Estimated by a model fitted to DFT

Within ML-estimated r2SCAN, the Ti interstitial in the +1 charge state in zinc-blende ZnSe is found to have a rate-limiting migration barrier of 1.27 eV. A complex of barium at a zirconium site and cadmium at a zirconium site in monoclinic ZrO2 (space group P21/c) was studied in estimated HSE06, where its binding energy (positive if they attract) (Ba_Zr(0) + Cd_Zr(0) → Ba_Zr–Cd_Zr(0)) equals 1.24 eV. Within surrogate r2SCAN, F substituting Si and migrating via a Si vacancy carrying total charge -2 in SiC (space group P63mc) (4H) is found to have an energy barrier for diffusion (excluding formation) of 5.31 eV. The 1NN complex of Si occupying one Ti site with Al occupying one Ti site in anatase TiO2 was studied in ML-estimated HSE06 (remark: shallow levels aren't counted), where its ε(+1/0) referenced to the valence band edge equals 0.85 eV. Within estimated HSE06, P on O moving with a neighbouring V_O, q = +1 in Ga2O3 (β-phase) is found to have a migration barrier of 2.52 eV. A N_i interstitial beside an extra, interstitial K atom in zinc-blende SiGe (space group F-43m) (an ordered alloy) was studied in ML-HSE06 (remark: shallow levels aren't counted), where its transition level above valence band (+1/0) equals 0.1 eV. Within surrogate HSE06, Ag on In's site next to interstitial Mn in bixbyite In2O3 is found to have a complex binding energy, Ag_In(-1) + Mn_i(+3) → Ag_In–Mn_i(+2) of 3.07 eV. The 1NN complex of Ba on the Si sublattice with a single Al atom replacing Si in beta-Si3N4 (space group P63/m) was studied in estimated HSE06, where its complex binding energy, Al_Si(-1) + Ba_Si(+1) → Al_Si–Ba_Si(0) equals 0.91 eV. A complex of a sulfur atom occupying an antimony site and tungsten in place of one gallium atom in zinc-blende GaSb was studied in surrogate HSE06, where its energy lowering upon pairing, S_Sb(+1) + W_Ga(0) → S_Sb–W_Ga(+1) equals 0.43 eV. Within ML-estimated HSE06, the 1NN complex of an extra Fe atom between lattice sites with a single Zr vacancy in HfZrO4 (space group Pc) (an ordered alloy) (remark: shallow levels aren't counted) is found to have a CBM-referenced depth of ε(+2/+1) of 4.33 eV. Within ML-estimated HSE06, a Cu atom at an interstitial site beside a Mo atom occupying a Hf site in zircon-type HfSiO4 (remark: shallow levels aren't counted) is found to have a thermodynamic charge transition level (+4/+3) from the valence band of 1.39 eV. The 1NN complex of the Li interstitial with the Ga-on-O substitution in rock-salt MgO was studied in ML-estimated HSE06, where its charge-conserving binding energy for Ga_O(+3) + Li_i(+1) → Ga_O–Li_i(+4) equals -0.79 eV. Mo on the B sublattice and Ca occupying one B site side by side in zinc-blende BAs was studied in surrogate HSE06, where its charge-conserving binding energy for Ca_B(-1) + Mo_B(+2) → Ca_B–Mo_B(+1) equals 0.98 eV. N interstitial, q = +3 in YOF (rhombohedral) was studied in surrogate r2SCAN, where its migration barrier equals 1.22 eV. Within ML-r2SCAN, Mn migration by the interstitial mechanism in Si2N2O (space group Cmc21) (orthorhombic, charge +1) is found to have a migration enthalpy of 0.33 eV. Within ML-predicted HSE06, interstitially diffusing Ta carrying total charge +5 in Y3Al5O12 (space group Ia-3d) (garnet) is found to have a migration energy of 1.86 eV. Within estimated HSE06, the Al_In-Na_Ga pair in crystalline InGaZnO4, with Ga and Zn ordered in rows is found to have a binding energy (positive if they attract) (between neutral defects) of 0.48 eV. Within ML-estimated HSE06, tungsten replacing a hafnium atom next to interstitial iron in polar orthorhombic HfO2 (remark: shallow levels aren't counted) is found to have a thermodynamic +4/+3 level above the valence band of 2.37 eV. Within surrogate HSE06, Na on B's site next to interstitial Li in h-BN (remark: shallow levels aren't counted) is found to have a (0/-1) level measured from the valence band maximum of 1.66 eV. Within surrogate HSE06, a complex of Cl on the S site and Ti on the Zn site in zinc-blende ZnS (space group F-43m) is found to have an energy gain upon Cl_S(+1) + Ti_Zn(0) → Cl_S–Ti_Zn(+1) of 0.4 eV. A Be_Sn substitution next to strontium in place of one tin atom in romarchite (SnO) was studied in surrogate HSE06, where its binding energy (attraction positive) for Be_Sn(0) + Sr_Sn(0) → Be_Sn–Sr_Sn(0) equals 0.45 eV. A Ti_Al substitution paired with a W_Al substitution in rhombohedral LaAlO3 (space group R-3c) was studied in ML-estimated HSE06, where its fixed-charge binding energy (q = +4) equals -0.3 eV. Within estimated HSE06, Si_int(+4) in ZnTe (space group F-43m) (zinc-blende) is found to have a migration energy of 1.56 eV. Within ML-HSE06, substitutional Hf on the Al sublattice next to a Co atom at an interstitial site in wurtzite AlN (remark: shallow levels aren't counted) is found to have a thermodynamic +3/+2 level above the valence band of 0.96 eV.